Calculated results with some random noise added

Within approximate hybrid DFT (HSE06), aluminum hopping between interstitial positions in zincblende boron nitride [#216] (1+ charge state) (remark: At the highest saddle the closed shell isn't the lowest electronic state) is found to have a migration barrier for 3D percolation of 4.41 eV.